{"formula": "HfO(NO3)2", "sg": "P21, No. 4", "case": "V_Hf migration, ion charge: 3, path: the easiest", "xc": "ML-HSE06 on a learned potential's paths", "activation energy for migration [eV]": 2.32}
{"formula": "Ti3Sn", "sg": "Pm-3n, No. 223", "case": "Ti_i migration, path: the easiest", "xc": "ML-r2SCAN on a learned potential's paths", "activation energy for migration [eV]": 0.21}
{"formula": "In7ScP8", "sg": "F-43m, No. 216", "case": "Sc_i migration, ion charge: 3, path: the easiest", "xc": "ML-r2SCAN+rVV10 on a learned potential's paths", "activation energy for migration [eV]": 1.48}
{"formula": "AlOsO4", "sg": "C2/m, No. 12", "case": "V_O migration, ion charge: -2, path: the easiest", "xc": "ML-HSE06 on a learned potential's paths", "activation energy for migration [eV]": 1.57}
{"formula": "HgBeTe2", "sg": "P-3m1, No. 164", "case": "V_Te migration, ion charge: -2, path: the easiest", "xc": "ML-r2SCAN+rVV10 on a learned potential's paths", "activation energy for migration [eV]": 0.93}
{"formula": "Nd3TaO7", "sg": "Cmcm", "case": "Nd migration by the vacancy mechanism, charge: 3, path: the easiest", "xc": "ML-r2SCAN on a learned potential's paths", "activation energy for migration [eV]": 2.19}
{"formula": "Sr3ZrSe5", "sg": "Cmcm", "case": "Zr migration by the interstitial mechanism, charge: 1, path: the easiest", "xc": "ML-r2SCAN+rVV10 on a learned potential's paths", "activation energy for migration [eV]": 1.16}
{"formula": "BaSn2O5", "sg": "C2/m, No. 12", "case": "V_Ba migration, ion charge: 2, path: the easiest", "xc": "ML-r2SCAN on a learned potential's paths", "activation energy for migration [eV]": 2.77}
{"formula": "Co2Al4O9", "sg": "P-3", "case": "Al migration by the interstitial mechanism, charge: 2, path: the easiest", "xc": "ML-r2SCAN on a learned potential's paths", "activation energy for migration [eV]": 2.34}
{"formula": "YFe7", "sg": "Fm-3m, No. 225", "case": "V_Fe migration, path: the easiest", "xc": "ML-r2SCAN on a learned potential's paths", "activation energy for migration [eV]": 0.55}
{"formula": "La2HfZrO6", "sg": "Pnma, No. 62", "case": "V_La migration, ion charge: 3, path: the easiest", "xc": "ML-r2SCAN+U on a learned potential's paths", "activation energy for migration [eV]": 2.49}
{"formula": "K4Ga2Ag4Ge3Se12", "sg": "Cm", "case": "Ag migration by the vacancy mechanism, charge: 1, path: the easiest", "xc": "ML-r2SCAN on a learned potential's paths", "activation energy for migration [eV]": 0.53}
{"formula": "AgAl3As2S2", "sg": "P-4m2, No. 115", "case": "Ag_i migration, ion charge: 1, path: the easiest", "xc": "ML-HSE06 on a learned potential's paths", "activation energy for migration [eV]": 0.13}
{"formula": "Ba2CeSe4", "sg": "I4/mmm, No. 139", "case": "V_Ba migration, ion charge: 2, path: the easiest", "xc": "ML-r2SCAN+rVV10 on a learned potential's paths", "activation energy for migration [eV]": 0.88}
{"formula": "Na2Ca3PaSe6", "sg": "C2/m, No. 12", "case": "V_Ca migration, ion charge: 1, path: the easiest", "xc": "ML-HSE06 on a learned potential's paths", "activation energy for migration [eV]": 1.59}
{"formula": "Sb2SiO5", "sg": "C2/c", "case": "Sb migration by the vacancy mechanism, charge: 2, path: the easiest", "xc": "ML-HSE06 on a learned potential's paths", "activation energy for migration [eV]": 1.17}
{"formula": "Gd2Ta2O7Cl2", "sg": "C2/m, No. 12", "case": "V_O migration, ion charge: -2, path: the easiest", "xc": "ML-r2SCAN on a learned potential's paths", "activation energy for migration [eV]": 0.71}
{"formula": "SrCr2O2", "sg": "I41/amd, No. 141", "case": "V_Cr migration, ion charge: 1, path: the easiest", "xc": "ML-HSE06 on a learned potential's paths", "activation energy for migration [eV]": 1.41}
{"formula": "Sn(OH)Br", "sg": "Pnma, No. 62", "case": "Br_i migration, ion charge: 1, path: the easiest", "xc": "ML-HSE06 on a learned potential's paths", "activation energy for migration [eV]": 0.26}
{"formula": "Li2MnO3", "sg": "C2/m, No. 12", "case": "V_Li migration, ion charge: 3, path: the easiest", "xc": "ML-HSE06 on a learned potential's paths", "activation energy for migration [eV]": 0.71}
{"formula": "TaSN", "sg": "P21/c, No. 14", "case": "V_S migration, ion charge: -2, path: the easiest", "xc": "ML-r2SCAN on a learned potential's paths", "activation energy for migration [eV]": 1.61}
{"formula": "Sr3Hf4OsPd3O18", "sg": "P-1", "case": "Sr migration by the vacancy mechanism, charge: -1, path: the easiest", "xc": "ML-r2SCAN on a learned potential's paths", "activation energy for migration [eV]": 2.36}
{"formula": "LaHg3", "sg": "P63/mmc, No. 194", "case": "V_Hg migration, path: the easiest", "xc": "ML-r2SCAN on a learned potential's paths", "activation energy for migration [eV]": 0.34}
{"formula": "MnFe2Si6", "sg": "P3m1, No. 156", "case": "V_Si migration, path: the easiest", "xc": "ML-r2SCAN on a learned potential's paths", "activation energy for migration [eV]": 0.71}
{"formula": "Y3Sb5O12", "sg": "I-43m, No. 217", "case": "Sb_i migration, ion charge: 1, path: the easiest", "xc": "ML-r2SCAN on a learned potential's paths", "activation energy for migration [eV]": 0.79}
{"formula": "Cd2SiO4", "sg": "R-3", "case": "Cd migration by the vacancy mechanism, charge: 3, path: the easiest", "xc": "ML-r2SCAN on a learned potential's paths", "activation energy for migration [eV]": 0.73}
{"formula": "ScPd5P", "sg": "P4/mmm, No. 123", "case": "Sc_i migration, path: the easiest", "xc": "ML-r2SCAN on a learned potential's paths", "activation energy for migration [eV]": 2.27}
{"formula": "Zr2Os5O9", "sg": "P4/mmm, No. 123", "case": "O_i migration, path: the easiest", "xc": "ML-r2SCAN on a learned potential's paths", "activation energy for migration [eV]": 1.30}
{"formula": "Ba6C5", "sg": "P3112, No. 151", "case": "V_Ba migration, path: the easiest", "xc": "ML-r2SCAN on a learned potential's paths", "activation energy for migration [eV]": 0.60}
{"formula": "Nd6Ge4O17", "sg": "P2/c, No. 13", "case": "V_Nd migration, ion charge: 3, path: the easiest", "xc": "ML-r2SCAN on a learned potential's paths", "activation energy for migration [eV]": 2.02}
{"formula": "La3Si2O8Cl", "sg": "C2/c, No. 15", "case": "Cl_i migration, ion charge: -1, path: the easiest", "xc": "ML-r2SCAN on a learned potential's paths", "activation energy for migration [eV]": 0.14}
{"formula": "BaTiO3", "sg": "Pm-3m, No. 221", "case": "V_O migration, ion charge: -2, path: the easiest", "xc": "ML-r2SCAN on a learned potential's paths", "activation energy for migration [eV]": 0.62}